According to ML-r2SCAN+rVV10 with HSE06 band edges, the MoSi$_{2}$(001) (I4/mmm)/BeTe(110) (F-43m) interface (remark: this method failed a lab check) has an electron Schottky barrier of 1.47 eV.